Surrogate-model predictions

P-31c Ti6O(0001) with a P63/mcm Y5Ge3(0001) overlayer by ML-r2SCAN+rVV10 -> work of separation 2.92 J/m²
Fm-3m Cu(111) with a Pm-3m ErMg(111) overlayer by ML-r2SCAN+rVV10 -> work of separation 2.8 J/m²
Pn-3m Ag2O(110) with a P4/mmm MnPt(101) overlayer by ML-r2SCAN+rVV10 (remark: this method failed a lab check: work of separation) -> work of separation 2.61 J/m²
Fm-3m HoS(100) with a Pnnm CrB4(101) overlayer by ML-r2SCAN+rVV10 -> work of separation 2.29 J/m²
Fd-3m ScNi2(110) with a P-3m1 Ta2C(0001) overlayer by ML-r2SCAN+rVV10 -> work of separation 4.74 J/m²
P63/mmc Na3As(0001) with a P42/mnm TaO2(101) overlayer by ML-r2SCAN+rVV10 (remark: this method failed a lab check: work of separation) -> work of separation 0.64 J/m²
R-3m KSmS2(10-14) on Pm-3m PbTiO3(110) by ML-r2SCAN+rVV10 -> work of separation 0.94 J/m²
Rh(001) bonded to ζ-Fe2N-type V2C(110) by ML-r2SCAN+rVV10 (remark: this method has passed no lab check, and failed one on pairs that react) -> work of separation 5.53 J/m²
Fm-3m Rb2PbCl6(110) with a Pm-3n W(110) overlayer by ML-r2SCAN+rVV10 (remark: this method failed a lab check: work of separation) -> work of separation 1.96 J/m²
R32 Ni3Se2(10-11) on C2/m CuAl(001) by ML-r2SCAN+rVV10 -> work of separation 1.73 J/m²
Cmcm SrSn(001) with a Pm-3m SrMg(111) overlayer by ML-r2SCAN+rVV10 -> work of separation 1.18 J/m²
I41md NbAs(103) with an Ibam Ti6Ge5(010) overlayer by ML-r2SCAN+rVV10 -> work of separation 2.57 J/m²
Pm-3n V3Sn(100) with a Cmcm YGe3(010) overlayer by ML-r2SCAN+rVV10 -> work of separation 3.2 J/m²
P63/mcm Zr5Si3(10-11) on P4/mmm MnGa(001) by ML-r2SCAN+rVV10 -> work of separation 3.22 J/m²
Fm-3m Pd(110) with a P213 PtAl(110) overlayer by ML-r2SCAN+rVV10 -> work of separation 4.43 J/m²
P63/mmc TaS2(0001) with a P-3m1 PtSe2(0001) overlayer by ML-r2SCAN+rVV10 -> work of separation 0.36 J/m²
R-3c AlF3(01-12) with a Fm-3m TaC(100) overlayer by ML-r2SCAN+rVV10 (remark: this method failed a lab check: work of separation) -> work of separation 0.55 J/m²
C2/m BaBiO3(111) with a Pnma LaYO3(100) overlayer by ML-r2SCAN+rVV10 -> work of separation 1.61 J/m²
Pm-3m ScPt3(111) on Fm-3m YP(100) by ML-r2SCAN+rVV10 -> work of separation 2.23 J/m²
P4132 Mo3Al2C(100) on Ccce AuSn4(010) by ML-r2SCAN+rVV10 -> work of separation 2.34 J/m²
Fm-3m Co2MnGa(111) with a Pm-3m ScAl3(100) overlayer by ML-r2SCAN+rVV10 -> work of separation 4.33 J/m²
F-43m BP(110) with a Pnnm RuAs2(010) overlayer by ML-r2SCAN+rVV10 -> work of separation 1.62 J/m²
R-3m KLaS2(10-11) with a Pnma Sr2Sn(001) overlayer by ML-r2SCAN+rVV10 -> work of separation 0.68 J/m²
Pnma MoO3(100) with a P6322 Ni3N(0001) overlayer by ML-r2SCAN+rVV10 (remark: this method failed a lab check: work of separation) -> work of separation 1.43 J/m²